Machine-learning estimates, not calculations

{"compound": "m-ZrO2", "system": "nearest-neighbor pair of Si substituting for Zr and Fe replacing a Zr atom", "method": "ML-HSE06", "Fermi-level-dependent binding energy at the conduction band's bottom [eV]": -0.31}
{"compound": "MgO (magnesium oxide)", "system": "complex formed by a vacant magnesium site and the vanadium interstitial", "method": "ML-predicted HSE06", "pairing energy for Va_{Mg}^{2-} + vanadium_{i}^{2+} ⇌ (Va_{Mg}–vanadium_{i})^{0} (isolated defects minus complex) [eV]": 3.17}
{"compound": "alpha-quartz GeO2", "space_group": "P3121", "system": "substitutional S on the O site directly beside the Li_i defect", "method": "ML-estimated HSE06", "Fermi-level-dependent binding energy at the conduction band's bottom [eV]": 0.59}
{"compound": "CaF2", "space_group": "Fm-3m", "system": "As_F-Mn_i pair", "method": "ML-HSE06", "fixed-charge binding energy for As_F(-2) + Mn_i(+1) → As_F–Mn_i(-1) [eV]": 2.32}
{"compound": "c-Si", "system": "interstitial Fe adjacent to a single Si interstitial", "method": "estimated HSE06", "binding energy (positive if they attract) (Fermi level at the valence band's top) [eV]": 0.1}
{"compound": "β-Si3N4", "system": "La on Si's site next to Si on N's site", "method": "estimated HSE06", "binding energy (positive if they attract) (Fermi level at the conduction band's bottom) [eV]": -0.54}
{"compound": "wurtzite AlN", "system": "Sn_Al substitution beside a magnesium atom occupying an aluminum site", "method": "ML-HSE06", "binding energy of the pair in charge state -2 [eV]": -0.32}
{"compound": "cubic ZnS", "system": "substitutional I on the S sublattice paired with substitutional Y on the Zn sublattice", "method": "estimated HSE06", "energy lowering upon pairing, I_S(+1) + Y_Zn(+1) → I_S–Y_Zn(+2) [eV]": -0.32}
{"compound": "cubic BN", "system": "substitutional Ga on the B site immediately neighbouring a single O atom replacing N", "method": "ML-estimated HSE06", "binding energy when E_F lies at the valence band's top [eV]": 0.48}
{"compound": "hafnon, HfSiO4", "system": "complex of B at a Hf site and Hf on the O site", "method": "ML-estimated HSE06", "neutral-state association energy [eV]": 6.66}
{"compound": "β-Ga2O3", "space_group": "C2/m", "system": "Fe substituting for Ga with B substituting for Ga as its nearest neighbour", "method": "ML-HSE06", "binding energy (positive if they attract) (B_Ga(0) + Fe_Ga(0) → B_Ga–Fe_Ga(0)) [eV]": 0.08}
{"compound": "SiGe, ordered as zinc blende (the real alloy is random)", "system": "nearest-neighbor pair of a K atom at an interstitial site and a vacancy on the Si site", "method": "ML-estimated HSE06", "pair binding energy (v_Si(-2) + K_i(+1) → v_Si–K_i(-1)) [eV]": 1.33}